Estimates from a network trained on simulations for possibly hypothetical materials:

P6/mmm yttrium disilicide (11-20)/P4_2/mnm magnesium fluoride (101) contact / ML-r²SCAN+rVV10 with HSE06 band edges (remark: this method failed a lab check) / electron barrier: 2.61 eV
C2/c Cu6Sn5(001) on Fm-3m KI(100) / ML-r²SCAN+rVV10 with HSE06 band edges (remark: this method failed a lab check) / electron barrier: 2.15 eV
Fm-3m Ag(111) on P-31m InSiTe3(0001) / ML-r²SCAN+rVV10 with HSE06 band edges (remark: this method failed a lab check) / electron barrier: -0.02 eV
I4/mmm diplatinum silicide (100)/F-43m gallium phosphide (110) contact / ML-r²SCAN+rVV10 with HSE06 band edges (remark: this method failed a lab check) / electron barrier: 1.23 eV